Machine-learning estimates, not calculations

According to ML-estimated HSE06, an interstitial F atom and the Sn_Zr substitutional defect on neighbouring sites in monoclinic ZrO2 (P21/c) has a binding energy associated with Sn_Zr(0) + F_i(+1) → Sn_Zr–F_i(+1) of 0.12 eV.

According to surrogate HSE06, the N_Ge-C_i complex in germanium has a fixed-charge binding energy for N_Ge(+1) + C_i(0) → N_Ge–C_i(+1) of 2.54 eV.

According to estimated HSE06, Sc on the Mg sublattice in the first coordination shell of the Zr-on-Mg substitution in rock-salt MgO has a reaction energy gain for Sc_Mg(+1) + Zr_Mg(+2) → Sc_Mg–Zr_Mg(+3) of -0.85 eV.

According to estimated HSE06, a nearest-neighbor pair of a P atom occupying a Si site and Ga replacing an O atom in α-quartz SiO2 has a neutral complex dissociation energy of 4.94 eV.

At the estimated HSE06 level, the C_O-Li_i complex in fluorite CeO2 shows a binding energy of the complex formed via C_O(+2) + Li_i(+1) → C_O–Li_i(+3) of 0.07 eV.

At the estimated HSE06 level, the nearest-neighbour pair of Fe at an interstitial site and the C_i defect in diamond shows a binding energy evaluated at the valence band's top of 2 eV.

According to ML-estimated HSE06, Bi on Si's site next to Zr on C's site in 4H-SiC has a neutral binding energy of 0.77 eV.

At the ML-predicted HSE06 level, substitutional Ca on the Ga sublattice next to Cd replacing a Ga atom in zinc-blende GaP shows a neutral binding energy of 0.11 eV.